# Surrogate-model predictions for materials that may not exist (not calculations)

When CdAg on amorphous HfO2 is calculated with ML-r2SCAN meta-GGA (remark: a learned potential made the glass; this method failed a lab check), the eWF is 3.9 eV. When the a-Al2O3–AlRh interface is calculated with ML-r2SCAN meta-GGA (remark: a learned potential made the glass; this method failed a lab check), the eWF is 4.2 eV. We ran ML-r2SCAN meta-GGA on the a-SiO2–Ba3Ti interface (remark: a learned potential made the glass; this method failed a lab check) and found that its eWF is 2.8 eV. We ran ML-r2SCAN meta-GGA on Pt3Fe on amorphous Al2O3 with 4.5 O/nm² between them (remark: a learned potential made the glass; this method failed a lab check) and found that its eWF is 6.1 eV.